ML-HSE06 hybrid DFT predicts that Dy_Ca in Ca2 Hf7 O16 in P3̄1c (remark: further charges may be stable; 4f levels left out) has a (1+/0) charge transition level above the VBM of 5.33 eV.
ML-DD-RSH-CAM predicts that Ta_Hf in Hf3 O8 Sn1 in P2 (remark: further charges may be stable) has a (1+/0) charge transition level above the VBM of 5.74 eV.
ML-HSE06 hybrid DFT gives Si_Ga in Al1 Ga3 N4 in P4̄3m (remark: further charges may be stable) a (1+/0) charge transition level above the VBM of 3.63 eV.
ML-r²SCAN with HSE06 band edges predicts that Si on Ga's site in Ga7BN8 in Cm (remark: further charges may be stable) has a (1+/0) charge transition level above the VBM of 3.40 eV.
ML-DD-RSH-CAM gives K on Ba's site in Ba2CaWO6 in I4/m (remark: further charges may be stable) a (1+/0) charge transition level above the VBM of 1.59 eV.
ML-HSE06 hybrid DFT predicts that N_O in Ge1 O6 Te2 in P2₁/c (remark: further charges may be stable) has a (1+/0) charge transition level above the VBM of 1.28 eV.
ML-HSE06 hybrid DFT gives N on Si's site in MgSnSiO5 in C2/c (remark: further charges may be stable) a (1+/0) charge transition level above the VBM of 2.87 eV.
ML-HSE06 hybrid DFT gives Pm on Zn's site in ZnPdF6 in R-3 (remark: further charges may be stable; 4f levels left out) a (1+/0) charge transition level above the VBM of 2.59 eV.